Values estimated by a neural network for real and hypothetical materials

| compound | space group | functional | me* [m₀] |
|---|---|---|---|
| Y36W5TeO72 | P-1 | ML-DFT (r2SCAN) | 7.1 |
| VO(NO4) | P4/n | ML-r2SCAN+rVV10 | 3.1 |
| CdCu2GeP2Se3S2 | I-4 | ML-DFT (r2SCAN) | 0.48 |
| Na3Au(S2O3)2·2H2O | P21/c | ML-DFT (r2SCAN) | 3.8 |
| Sn7GeO16 | Immm | ML-r2SCAN, without spin-orbit coupling, over all directions | 0.227 |
| Sr3In2O5F2 | I4/mmm | ML-HSE06 with spin-orbit coupling where it matters, over all directions | 0.37 |
| Na2MnSnS4 | C2 | ML-r2SCAN+rVV10 | 0.70 |
| MgZn2Be2Te5 | P1 | ML-r2SCAN+rVV10 | 0.44 |
| Mg4Be6Zn3Te4Se9 | I-42m | ML-DFT (r2SCAN) | 0.40 |
| KTaTeO6 | P-31c | ML-DFT (r2SCAN) | 0.83 |
| cesium fluoride | Fm-3m | ML-DFT (r2SCAN) | 0.45 |
| C6H4KVO3 | P21/c | ML-r2SCAN+rVV10 | 16.1 |
| P2NHF4 | P21/c | ML-DFT (r2SCAN) | 2.39 |
| Na4AgF5 | Immm | ML-DFT (r2SCAN) | 0.62 |
| Fr2NaEuMgI6Br2 | C2/c | ML-r2SCAN+rVV10 | 6.3 |
| Zn2CaGa2P4 | C2/m | ML-r2SCAN+rVV10 | 0.33 |
| Zn2BeO3 | P63mc | ML-DFT (r2SCAN) | 0.33 |
| InGa3Se4 | P63mc | ML-r2SCAN+rVV10 | 0.204 |
| AgCd2GaO4 | I-42m | ML-HSE06+SOC | 0.193 |
| Rb4HfSe4 | C2/m | ML-r2SCAN+rVV10 | 0.54 |
| Ca2GaSbS5 | C2/m | ML-r2SCAN+rVV10 | 0.49 |
| Ti2O(BO3) | P21/c | ML-r2SCAN+U | 5.0 |
| Ca4Mn3O3(GaO3)3(CO3) | P63 | ML-r2SCAN+U | 3.4 |
| Ba2Co(PbO3)F5 | P21/c | ML-r2SCAN+U | 5.0 |